Estimates for ideal, clean interfaces

| Formula | Theory | Remark | Ideal work of separation [J/m²] |
|---|---|---|---|
| cubic Rb₂Te(111) on a trigonal SrMg₂N₂(0001) substrate | ML-predicted r2SCAN+rVV10 | - | 0.4 |
| trigonal BaMg₂As₂(0001) on a tetragonal Ba₂ZnN₂(101) substrate | ML-predicted r2SCAN+rVV10 | - | 0.9 |
| P4/mmm TiAlN2(001) [rock salt (100)] on P21/c As2Se3(010) | ML-predicted r2SCAN+rVV10 | this method failed a lab check: work of separation | 1.1 |
| cubic BaSnO₃(100) on a hexagonal SrAs(101̄0) substrate | ML-predicted r2SCAN+rVV10 | - | 2 |
| cubic LaSb(100) on a cubic SiC₂N₄(100) substrate | ML-predicted r2SCAN+rVV10 | this method failed a lab check: work of separation | 0.9 |
| orthorhombic CoGe₂(111) on a cubic CdS(110) substrate | ML-predicted r2SCAN+rVV10 | this method failed a lab check: work of separation | 1.1 |
| cubic Cu₃Au(111) on a hexagonal Nb₄AlC₃(0001) substrate | ML-predicted r2SCAN+rVV10 | - | 3.9 |
| bcc K(110) on a cubic ZrB₁₂(111) substrate | ML-predicted r2SCAN+rVV10 | - | 1.7 |
| film of Co(0001) on Si-terminated caesium chloride-structured RuSi(111) | ML-predicted r2SCAN+rVV10 | this method has passed no lab check, and failed one on pairs that react | 3.8 |
| C15 YRh₂(110) on a C49 ZrSi₂(010) substrate | ML-predicted r2SCAN+rVV10 | - | 4.5 |
| marcasite-type CuSe₂(010) on a monoclinic TaTe₂(201̄) substrate | ML-predicted r2SCAN+rVV10 | - | 0.3 |
| film of Mg(0001) on ζ-Fe2N-structured V₂C(110) | ML-predicted r2SCAN+rVV10 | this method has passed no lab check, and failed one on pairs that react | 2.4 |
| Pm-3m KMgH3(110) on Cmc21 ZrGeTe4(010) | ML-predicted r2SCAN+rVV10 | - | 0.5 |
| tetragonal CdSnAs₂(100) on a cubic GaSb(100) substrate | ML-predicted r2SCAN+rVV10 | - | 1.2 |
| AlB2-type ThNi₂(101̄0) on a tetragonal YSi₂(001) substrate | ML-predicted r2SCAN+rVV10 | - | 4.4 |
| rhombohedral KLaS₂(0001) on a zinc-blende ZnTe(111)B substrate | ML-predicted r2SCAN+rVV10 | - | 0.6 |
| tetragonal HfO₂(001) on a rhombohedral CaGa₂As₂(101̄4) substrate | ML-predicted r2SCAN+rVV10 | - | 0.6 |
| tetragonal MoO₂(001) on a ferroelectric orthorhombic ZrO₂(100) substrate | ML-predicted r2SCAN+rVV10 | this method failed a lab check: work of separation | 3.1 |
| cubic CoGa(111) on a bcc W(110) substrate | ML-predicted r2SCAN+rVV10 | - | 4.9 |
| rhombohedral KLaO₂(101̄4) on a cubic CaO(100) substrate | ML-predicted r2SCAN+rVV10 | - | 0.5 |
| R-3m Bi3Se4(0001) on Pbca ZnAs(100) | ML-predicted r2SCAN+rVV10 | this method failed a lab check: work of separation | 0.6 |
| scheelite-type SrZnF₄(001) on a tetragonal SrWO₄(001) substrate | ML-predicted r2SCAN+rVV10 | - | 1.4 |
| Fm-3m NiSi2(111) on P2/c LuTaO4(010) | ML-predicted r2SCAN+rVV10 | this method failed a lab check: work of separation | 0.6 |
| L21 Co₂FeAl(110) on a cubic ZrMo₂(110) substrate | ML-predicted r2SCAN+rVV10 | - | 4.2 |
| hexagonal V₂AlC(0001) on a trigonal SrGeTeO₆(0001) substrate | ML-predicted r2SCAN+rVV10 | this method failed a lab check: work of separation | 0.5 |
| cubic Fe(100) on a cubic LiBr(110) substrate | ML-predicted r2SCAN+rVV10 | this method failed a lab check: work of separation | 0.5 |
| fcc Co(110) on an orthorhombic Y₃TaO₇(110) substrate | ML-predicted r2SCAN+rVV10 | this method failed a lab check: work of separation | 1.6 |
| orthorhombic Sr₃GeO(100) on an orthorhombic YAlO₃(100) substrate | ML-predicted r2SCAN+rVV10 | - | 1.2 |
| tetragonal SrGa₄(101) on a rhombohedral RbHoS₂(112̄0) substrate | ML-predicted r2SCAN+rVV10 | this method failed a lab check: work of separation | 1 |
| C15 MgCu₂(110) on a cubic LaH₂(111) substrate | ML-predicted r2SCAN+rVV10 | - | 2 |
| tetragonal YSi₂(001) on a cubic SrHg(111) substrate | ML-predicted r2SCAN+rVV10 | - | 1.6 |
| film of Sr(111) on C40-structured NbSi₂(0001) | ML-predicted r2SCAN+rVV10 | this method has passed no lab check, and failed one on pairs that react | 1.9 |